ML-r²SCAN+rVV10 predicts that bilayer CrI₃ (remark: this method failed a lab check) has a reversible work of separation per unit interface area of 0.212 J/m2.

ML-r2SCAN meta-GGA predicts that the (011̄2) face of trimanganese dinitride [R3̄c] has a γ_surf of 1.24 J/m2.